| Crystal | Space group | System | Theory | Remark | Result |
|---|---|---|---|---|---|
| monolayer WSSe (S side down) on HfN(100) | - | - | ML-r2SCAN+rVV10 with HSE06 band edges | this method failed a lab check | electron barrier 0.37 eV |
| amorphous Si48La45Al7 oxynitride with 40% N | - | - | ML-hybrid DFT (HSE06) | a learned potential made the glass | predicted gap with tail states 4.01 eV |
| C2H8Mn2N2Se2 | Pbca | neutral V_N, N-rich regime | ML-r2SCAN+rVV10 | - | formation energy 2.41 eV |
| InSb/Al0.5625Ga0.4375Sb on InAs(001) | - | - | ML-HSE06+SOC | this method failed a lab check | hole barrier from the first layer into the second 0.54 eV |
| Ba1 N1 Ti2 | P6_3/mmc | interstitial barium (Ba_i) diffusion, path: the easiest | ML-r2SCAN on a learned potential's paths | - | migration barrier 0.28 eV |
| a-Fe–Ta–B (70 at.% Fe, 11 at.% Ta and 19 at.% B) | - | - | ML-DFT (r2SCAN) | a learned potential made the glass; the modulus is about 15% above a fully relaxed glass's | Young's modulus 173 GPa |
| Im-3m Cr(100) on R-3m KSmS2(10-14) | - | - | ML-r2SCAN+rVV10 with HSE06 band edges | this method failed a lab check; 4f levels left out | electron barrier 0.40 eV |
| amorphous W72N28 | - | - | ML-DFT (r2SCAN) | a learned potential made the glass | formation energy 0.13 eV/atom |